Estimates, from a fitted model

Columns: ML-estimated electrical resistivity [μΩ-cm]; ML-estimated linear thermal expansion coefficient [10⁻⁶/K]; ML-estimated characteristic Debye temperature [kelvins]; ML-estimated melting temperature [kelvins]; ML-estimated modulus of elasticity [GPa]
GeVZn, 108 12.7 410 1400 176
intermetallic FeNiAu₂, 22.4 14.5 230 1200 129